Estimated by a model fitted to DFT

At the ML-predicted r2SCAN+rVV10 level, R-3m B(01-12) on P-31m CdAs2O6(10-10) shows a work of separation of 5.1 J/m2. At the ML-predicted r2SCAN+rVV10 level, the trigonal Ge2As2Te5(0001)/cubic lithium telluride (111) interface shows a work of separation of 0.3 J/m2. According to ML-predicted r2SCAN+rVV10, the CsCl-type YbIn(111)/L12 NbIr3(100) interface has a work of separation of 3.6 J/m2. According to ML-predicted r2SCAN+rVV10, the tetragonal zirconium dihydride (101)/hexagonal zirconium(0001) interface has a work of separation of 2.8 J/m2. At the ML-predicted r2SCAN+rVV10 level, Im-3m Li(110) on Pm-3n Mo3Ge(110) shows a work of separation of 2.5 J/m2. At the ML-predicted r2SCAN+rVV10 level, the monoclinic titanium monoxide (20-1)/fcc copper(111) interface shows a work of separation of 2.4 J/m2. At the ML-predicted r2SCAN+rVV10 level, the cubic FeCo(110)/cubic lithium bromide (110) interface (remark: this method failed a lab check: work of separation) shows a work of separation of 0.6 J/m2. At the ML-predicted r2SCAN+rVV10 level, I4/mcm CuAl2(110) on R-3 ZnGeO3(0001) (remark: this method failed a lab check: work of separation) shows a work of separation of 1.5 J/m2. According to ML-predicted r2SCAN+rVV10, the cubic tetrairon nitride (100)/tetragonal Zr2Ni(101) interface has a work of separation of 4.2 J/m2. At the ML-predicted r2SCAN+rVV10 level, the hexagonal Ti2GaC(0001)/hexagonal Sc5Ge3(10-10) interface shows a work of separation of 3.6 J/m2. At the ML-predicted r2SCAN+rVV10 level, the hexagonal hafnium diboride (11-20)/CsCl-type TmTl(111) interface shows a work of separation of 2.9 J/m2. According to ML-predicted r2SCAN+rVV10, P63/mmc Ti2GaC(10-10) on Cmcm TaB(010) has a work of separation of 4.7 J/m2.